{"formula": "a-SnGaMgSiOx (Sn:Ga:Mg:Si = 29:26:25:20)", "xc": "ML-r²SCAN", "remark": "a learned potential made the glass", "static dielectric constant": 10.5}
{"formula": "NiHfSeO6", "sg": "P-31c", "xc": "ML-r²SCAN+U", "mean electron mass [electron masses]": 0.66}
{"formula": "ZnIn2O4", "sg": "P21/c", "xc": "ML-HSE06", "estimated band gap [eV]": 2.33}
{"formula": "Cr(110) coating on zinc blende-type SiC(110)", "xc": "ML-r²SCAN+rVV10 with HSE06 band edges", "electron barrier [eV]": 0.51}
{"formula": "amorphous Mo74Ni20Co6", "xc": "ML-r²SCAN", "remark": "a learned potential made the glass; the modulus is about 15% above a fully relaxed glass's", "Young's modulus [GPa]": 167}
{"formula": "AlGa3In2P6", "sg": "Cc", "case": "point defect Si_Ga", "xc": "ML-r²SCAN with HSE06 band edges", "remark": "further charges may be stable", "transition level above valence band (+1/0) [eV]": 2.17}
{"formula": "a-In–Ge–Te (15 at.% In, 61 at.% Ge and 24 at.% Te)", "xc": "ML-r²SCAN+rVV10", "remark": "a learned potential made the glass", "density [g/cm³]": 5.64}
{"formula": "CoMn2O4Si", "sg": "Cm", "xc": "ML-PBEsol+U", "static permittivity": 12.9}